{"compound": "Ca5Ir3O12", "space_group": "P-62m", "method": "ML-r2SCAN meta-GGA", "stiffness coefficient c11 [GPa]": 218}
{"compound": "rhombohedral Ga₂₆CdP₂₆S", "space_group": "R3m", "method": "ML-r2SCAN shifted to the HSE06 gap", "estimated onset energy in excess of the band gap E_g [eV]": 0.231}
{"compound": "Fd-3m C(100) on top of Fm-3m BaF₂(111)", "method": "ML-r2SCAN+rVV10", "shortest interatomic distance across the interface [Å]": 1.73}
{"compound": "orthorhombic AlAg₄La", "space_group": "Cmmm", "method": "ML-r2SCAN meta-GGA", "mean imaginary dielectric constant ε₂ due to interband transitions at wavelengths of 800 to 2500 nm": 36.5}
{"compound": "monoclinic Ca₅Li₆Sr₅K₄N₁₀", "space_group": "Pc", "method": "ML-r2SCAN+rVV10", "c-axis hole effective mass [m₀]": 8.3}
{"compound": "monoclinic ZnCa₂N₂", "space_group": "P2₁/c", "system": "calculated at 300 K", "method": "ML-r2SCAN meta-GGA", "wavenumber below which vibrational modes carry 50% of the heat current [cm-1]": 63.4}
{"compound": "tetragonal Cu₂BeGe₃O₉", "space_group": "I-4m2", "system": "calculated at 300 K", "method": "ML-r2SCAN+U", "Wigner coherence term as a percentage of total κ_L": 9.8}
{"compound": "orthorhombic Y₂TlSi₂Ni₂Pd₂", "space_group": "Cmce", "method": "ML-r2SCAN meta-GGA", "stiffness coefficient c11 [GPa]": 189}
{"compound": "orthorhombic ScRbF₄", "space_group": "Cmc2₁", "method": "ML-r2SCAN shifted to the HSE06 gap", "birefringence at 589 nm": 0.0222}
{"compound": "tetragonal Co₃FeMg₄Ge₄", "space_group": "P4mm", "method": "ML-r2SCAN meta-GGA", "imaginary part of the interband dielectric function at 0.5 eV": 33.3}
{"compound": "trigonal GaScRb₂O₄", "space_group": "P-3m1", "method": "ML-r2SCAN meta-GGA", "m_h (∥ ab) [m₀]": 2.63}
{"compound": "BaBiPd", "space_group": "P21/m", "method": "ML-r2SCAN+rVV10", "r.m.s. Fermi speed [×10⁵ m/s]": 4.70}